Surrogate-model predictions

Q: What does ML-estimated HSE06 give for the nearest-neighbour pair of an empty As lattice site and a single Fe atom replacing B in cubic BAs in F-43m (remark: shallow levels aren't counted)?
A: The transition level for -1/-2 relative to the VBM is 1.69 eV.

Q: What does ML-HSE06 give for a complex of a V_In vacancy and a Cl_i interstitial in bixbyite In2O3 (remark: shallow levels aren't counted)?
A: The transition level above valence band (+1/-2) is 1.79 eV.

Q: What does surrogate HSE06 give for the C_O-Na_i complex in monoclinic ZrO2 (remark: shallow levels aren't counted)?
A: The transition level above valence band (+7/+5) is 2.29 eV.

Q: What does ML-estimated HSE06 give for the Mg_Si-N_i complex in 4H-SiC (remark: shallow levels aren't counted)?
A: The (-1/-2) level measured from the valence band maximum is 2.43 eV.